Properties predicted by machine learning for materials that may not exist (not calculations).

Compound & Space group & System & Theory & Remark & Result \\
\hline
tetragonal AcIr$_2$In$_2$ & No. 139 & (001) slab & ML-r2SCAN & - & surface energy 1.15 J/m² \\
Cmcm ScSi(111)/Fm$\bar{3}$m CaS(100) interface & - & - & ML-r2SCAN+rVV10 & this method failed a lab check & work of separation 0.67 J/m² \\